| Crystal | Symmetry | System | Functional | Ionization potential [eV] |
|---|---|---|---|---|
| Cs2La2Ti3O10 | I4/mmm | (110) surface | ML-r2SCAN+U | 5.01 |